Estimates for ideal, clean interfaces

With surrogate r²SCAN+rVV10, we obtain for a NiSb (10$\bar{1}$1)/TiTc (111) junction a work of separation of 3.79 J/m².

Calculations on Pm-3m TmAu(100) on Pmc21 ScAlN2(010) [wurtzite (10-10)] with surrogate r²SCAN+rVV10 (remark: this method failed a lab check: work of separation) yield a work of separation of 2.17 J/m².

Calculations on Im-3m Li(110) on Pnma IrGe(001) with surrogate r²SCAN+rVV10 yield a work of separation of 2.65 J/m².

Calculations on a MgPd (110)/NbIr$_3$ (100) junction with surrogate r²SCAN+rVV10 yield a work of separation of 3.61 J/m².